Machine-learning estimates, not calculations

ML-estimated r²SCAN+rVV10 run on cubic SrO(100)/monoclinic BaBiO3(10-1) junction finished: work of separation = 0.65 J/m²
ML-estimated r²SCAN+rVV10 run on monoclinic MoTe2(001)/hexagonal Mg(10-11) junction finished: work of separation = 0.75 J/m²
ML-estimated r²SCAN+rVV10 run on rhombohedral MgAl2Se4(0001)/tetragonal CuGaSe2(101) junction finished: work of separation = 0.19 J/m²
ML-estimated r²SCAN+rVV10 run on hexagonal WN(0001)/rhombohedral Ni3Se2(10-11) junction finished: work of separation = 3.09 J/m²
ML-estimated r²SCAN+rVV10 run on hexagonal Ru(0001)/rhombohedral BaSiF6(11-20) junction (remark: this method failed a lab check: work of separation) finished: work of separation = 0.41 J/m²
ML-estimated r²SCAN+rVV10 run on rhombohedral RbLuO2(0001)/post-perovskite CaPtO3(001) junction finished: work of separation = 1 J/m²
ML-estimated r²SCAN+rVV10 run on I41md TaP(101) on I41/amd MoB(001) finished: work of separation = 3.68 J/m²
ML-estimated r²SCAN+rVV10 run on tetragonal SrNb4O6(001)/kesterite-type Cu2ZnGeTe4(001) junction (remark: this method failed a lab check: work of separation) finished: work of separation = 1.46 J/m²
ML-estimated r²SCAN+rVV10 run on cubic PtAl(110)/face-centered cubic Pd(100) junction finished: work of separation = 3.92 J/m²
ML-estimated r²SCAN+rVV10 run on orthorhombic YSi(111)/cubic BaO(100) junction (remark: this method failed a lab check: work of separation) finished: work of separation = 0.85 J/m²
ML-estimated r²SCAN+rVV10 run on Os(0001)/ReB2(10−10) (remark: this method has passed no lab check, and failed one on pairs that react) finished: work of separation = 5.23 J/m²
ML-estimated r²SCAN+rVV10 run on tetragonal SnO2(100)/rhombohedral Ga3PO7(11-20) junction finished: work of separation = 1.29 J/m²
ML-estimated r²SCAN+rVV10 run on cubic BeS(100)/cubic RbF(100) junction finished: work of separation = 0.82 J/m²
ML-estimated r²SCAN+rVV10 run on orthorhombic YGe3(010)/monoclinic MoO2(010) junction finished: work of separation = 2.36 J/m²
ML-estimated r²SCAN+rVV10 run on body-centered cubic Li(110)/monoclinic BiVO4(010) junction (remark: this method failed a lab check: work of separation) finished: work of separation = 2.07 J/m²
ML-estimated r²SCAN+rVV10 run on orthorhombic BeSiN2(010)/orthorhombic Ca2Si(100) junction finished: work of separation = 1.75 J/m²